ML-HSE06 predicts that Ni on In's site in LiInMo3O8 [P3m1] (remark: further charges may be stable) has a transition level above valence band (+1/0) of 0.39 eV.